Estimated by a model fitted to DFT

## orthorhombic BaPd(010) on top of cubic Bi₄Si₃O₁₂(100)
ML-estimated r2SCAN+rVV10 results
remark: this method failed a lab check: work of separation
separation work: 1.57 J/m2